Properties predicted by machine learning for known or invented materials (not calculations)

amorphous Bi67Ta33 oxide was studied in ML-r2SCAN+rVV10 (remark: a learned potential made the glass), where its E equals 58 GPa.